Cd₂MnSnO₆ in Pmmm by ML-r2SCAN and HSE06 => εs 21.8
CaSnSe2 in P4/mmm by ML-r2SCAN+rVV10 => predicted bandgap energy 0.04 eV
C₆H₁₂VON₃ in R3m by ML-r2SCAN+rVV10 => electron effective mass m* 16.6 mₑ
amorphous Ge–Sb–Te–Se (13 at.% Ge, 21 at.% Sb, 34 at.% Te and 32 at.% Se) by ML-HSE06 hybrid DFT (remark: a learned potential made the glass) => predicted E_gap (excl. tail states) 1.60 eV
Gd₃MnO₇ in P6₃mc by ML-r2SCAN meta-GGA => electron effective mass m* 5.6 mₑ
YIrAs₂ in Cmcm by ML-HSE06 hybrid DFT => predicted bandgap energy 0.00 eV
MnGeF6 in R-3 by ML-r2SCAN and HSE06 => high-frequency dielectric constant 2.11
Cs3YSrAu4Bi in R3m by ML-r2SCAN+rVV10 => B0 22.9 GPa
YSi3O3N3 in I213 by ML-HSE06 hybrid DFT => predicted bandgap energy 5.54 eV
Cs₂TeS₄ in C2/m, (101) face by ML-r2SCAN+rVV10 => ionisation energy 4.25 eV
Ca₃LaPt₄ in P4/mmm, (101) face by ML-DFT (PBEsol) => workfunction 2.97 eV
ZnAl₂O₄(001) (spinel type)/W(110) interface by ML-r2SCAN+rVV10 with HSE06 band edges => Schottky barrier height for electrons 2.36 eV